According to ML-r²SCAN, crystalline Pt3Ta on amorphous Al2O3 (remark: a learned potential made the glass; this method failed a lab check) has an eWF of 4.93 eV.

At the ML-r²SCAN level, a crystalline Ru3Zr/HfO2 gate stack (remark: a learned potential made the glass; this method failed a lab check) shows an eWF of 4.12 eV.